Neural-network predictions for known or invented materials

VNb (113) in Cmmm, #65 by ML-DFT (r2SCAN) → work function 4.04 eV